Surrogate-model predictions for real and hypothetical materials (not simulated directly).

We ran an ML model of a dielectric-dependent hybrid+SOC on lead metastannate/potassium tantalate, coherently strained to (001)-oriented PbTi0.5Ge0.5O3 (remark: this method failed a lab check) and found that its conduction band offset E_c(second layer) − E_c(first layer) is -0.1 eV.
When lead titanate/Sr0.5Ba0.5TiO3, coherently strained to (001)-oriented SrTiO3 is calculated with an ML model of a dielectric-dependent hybrid+SOC (remark: this method failed a lab check), the conduction band offset E_c(second layer) − E_c(first layer) is 0.0 eV.
We ran an ML model of a dielectric-dependent hybrid+SOC on Sr0.5Pb0.5Hf0.5Sn0.5O3/SrGeO3 on Ba0.5Pb0.5Zr0.5Sn0.5O3(001) (remark: this method failed a lab check) and found that its conduction band offset E_c(second layer) − E_c(first layer) is -2.9 eV.
When β-Ga2O3/β-In0.5Al0.5GaO3, coherently strained to (001)-oriented β-Al1.25In0.5Ga0.25O3 is calculated with an ML model of a dielectric-dependent hybrid+SOC (remark: this method failed a lab check), the conduction band offset E_c(second layer) − E_c(first layer) is 0.0 eV.
When β-In0.25Ga1.75O3/β-Al0.75In0.5Ga0.75O3 on β-Al0.5In0.5GaO3(−201) is calculated with an ML model of a dielectric-dependent hybrid+SOC (remark: this method failed a lab check), the conduction band offset E_c(second layer) − E_c(first layer) is 0.3 eV.
We ran an ML model of a dielectric-dependent hybrid+SOC on BiSc0.75Al0.25O3/calcium stannate, coherently strained to (001)-oriented SrTiO3 (remark: this method failed a lab check) and found that its conduction band offset E_c(second layer) − E_c(first layer) is 0.1 eV.
We ran an ML model of a dielectric-dependent hybrid+SOC on sodium tantalate/BaGe0.5Sn0.5O3, coherently strained to (001)-oriented SrTiO3 (remark: this method failed a lab check) and found that its conduction band offset E_c(second layer) − E_c(first layer) is -2.1 eV.
We ran an ML model of a dielectric-dependent hybrid+SOC on lead titanate/Ag0.5K0.5NbO3, coherently strained to (001)-oriented PbTiO3 (remark: this method failed a lab check) and found that its conduction band offset E_c(second layer) − E_c(first layer) is -0.5 eV.
We ran an ML model of a dielectric-dependent hybrid+SOC on La0.5Bi0.5ScO3/BaHf0.75Ti0.25O3 on BaSnO3(001) (remark: this method failed a lab check) and found that its conduction band offset E_c(second layer) − E_c(first layer) is -0.3 eV.
When KTa0.25Nb0.75O3/PbHfO3 on SrTiO3(001) is calculated with an ML model of a dielectric-dependent hybrid+SOC (remark: this method failed a lab check), the conduction band offset E_c(second layer) − E_c(first layer) is 0.9 eV.
We ran an ML model of a dielectric-dependent hybrid+SOC on Sr0.5Pb0.5Sn0.5Ti0.5O3/Ba0.5Sr0.5Zr0.25Ti0.75O3, coherently strained to (001)-oriented CaSnO3 (remark: this method failed a lab check) and found that its conduction band offset E_c(second layer) − E_c(first layer) is -1.0 eV.
When LaGaO3/BaSnO3 on BaSnO3(001) is calculated with an ML model of a dielectric-dependent hybrid+SOC (remark: this method failed a lab check), the conduction band offset E_c(second layer) − E_c(first layer) is -2.5 eV.
When lead titanate/Sr0.5Pb0.5Sn0.75Ge0.25O3, coherently strained to (001)-oriented KNbO3 is calculated with an ML model of a dielectric-dependent hybrid+SOC (remark: this method failed a lab check), the conduction band offset E_c(second layer) − E_c(first layer) is 0.0 eV.
When NaSb0.25Ta0.75O3/Ba0.5Sr0.5Zr0.25Ti0.75O3, coherently strained to (001)-oriented KTa0.75Sb0.25O3 is calculated with an ML model of a dielectric-dependent hybrid+SOC (remark: this method failed a lab check), the conduction band offset E_c(second layer) − E_c(first layer) is -0.4 eV.
We ran an ML model of a dielectric-dependent hybrid+SOC on KSb0.75Ta0.25O3/Bi0.5Y0.5GaO3, coherently strained to (001)-oriented KTaO3 (remark: this method failed a lab check) and found that its conduction band offset E_c(second layer) − E_c(first layer) is 2.6 eV.
When β-Al0.25In0.5Ga1.25O3/β-AlGa0.75In0.25O3, coherently strained to (010)-oriented β-Al1.5In0.25Ga0.25O3 is calculated with an ML model of a dielectric-dependent hybrid+SOC (remark: this method failed a lab check), the conduction band offset E_c(second layer) − E_c(first layer) is 1.0 eV.